Estimated by a model fitted to DFT

## m-ZrO₂, interstitial vanadium atom next to a La-for-Zr substitution
ML-estimated DFT-HSE06 results
binding energy E_b ((La_Zr-vanadiumᵢ) (q = +2) from La_Zr (q = -1) + vanadiumᵢ (q = +3), positive = bound): 0.86 eV

## HfSiO4 (space group I41/amd), first-neighbour pair formed by Ti on the Hf sublattice and W occupying one Si site
surrogate HSE06 results
remark: shallow levels aren't counted
-3/-4 charge-state transition energy above the VBM: 7.03 eV

## 4H-SiC (space group P63mc), Bi substituting for Si next to Sb occupying one Si site
surrogate HSE06 results
equilibrium binding energy at the conduction band's bottom: 0.3 eV

## germanium, As_Ge-Li_i complex
ML-estimated HSE06 results
binding energy (positive if they attract) (As_Ge(+1) + Li_i(+1) → As_Ge–Li_i(+2)): -0.33 eV

## cubic BAs (space group F-43m), Ti_B substitution paired with interstitial H
ML-predicted HSE06 results
remark: shallow levels aren't counted
0/-1 level relative to the VBM: 1.77 eV

## hexagonal La2O3, substitutional Li on the La sublattice paired with a vacant O site
ML-estimated HSE06 results
remark: shallow levels aren't counted
thermodynamic +2/0 level above the valence band: 1.17 eV

## tetragonal SrTiO3 (space group I4/mcm), substitutional C on the O sublattice next to a Ni interstitial
ML-predicted HSE06 results
remark: shallow levels aren't counted
-1/-2 charge-state transition energy above the VBM: 3.08 eV

## wurtzite ZnO, interstitial Cl beside a V_O vacancy
ML-estimated HSE06 results
remark: shallow levels aren't counted
location of ε(+3/+1) above the valence band edge: 0.9 eV

## wurtzite AlN, nearest-neighbor pair of a N_i interstitial and Nb replacing an Al atom
surrogate HSE06 results
binding energy (positive if they attract) (Nb_Al(+2) + N_i(+1) → Nb_Al–N_i(+3)): -1.28 eV

## polar orthorhombic HfO2, Al_Hf substitution next to a Co interstitial
surrogate HSE06 results
association energy for Al_Hf(-1) + Co_i(-1) → Al_Hf–Co_i(-2): 0.45 eV

## rutile GeO2 (space group P42/mnm), complex of Hf substituting for Ge and S substituting for O
surrogate HSE06 results
remark: shallow levels aren't counted
transition level above valence band (+4/+2): 0.63 eV

## MgO (space group Fm-3m), I replacing an O atom paired with a vacant O site
ML-HSE06 results
remark: shallow levels aren't counted
ε(+3/+2) measured down from the conduction band edge: 4.07 eV

## β-Ga2O3, nearest-neighbour pair of substitutional Al on the Ga site and a single Ta atom replacing Ga
surrogate HSE06 results
remark: shallow levels aren't counted
+1/0 level, VBM-referenced: 3.85 eV

## ceria (CeO2) (space group Fm-3m), interstitial C next to interstitial F
ML-predicted HSE06 results
binding energy with pair and constituents neutral: 2.26 eV

## HfZrO4 (space group Pc), Cr interstitial [+3], ordered ferroelectric
ML-estimated r2SCAN results
migration energy: 2.65 eV

## alpha-Al2O3, nearest-neighbor pair of a S_O substitution and Nb in place of one Al atom
surrogate HSE06 results
remark: shallow levels aren't counted
transition level above valence band (+1/0): 4.97 eV